## glassy SiLaON (37.5 at.% Si, 5.1 at.% La, 6.9 at.% O and 50.5 at.% N)
ML-r2SCAN+rVV10 results
remark: a learned potential made the glass
formation energy: -1.38 eV/atom

## Ta2Zn4Mo3Ir3 [Pbcm, No. 57]
ML-DFT (r2SCAN) results
predicted band gap: 0.00 eV

## Rb2ZnTe2 [Ibam, No. 72], (100) surface plane
ML-r2SCAN+rVV10 results
surface energy: 0.25 J/m2

## SrF2 (111) [Fm-3m]/LaBO3 (100) [Pnma] heterojunction
ML-r2SCAN+rVV10 with HSE06 band edges results
valence offset (film less substrate): -2.43 eV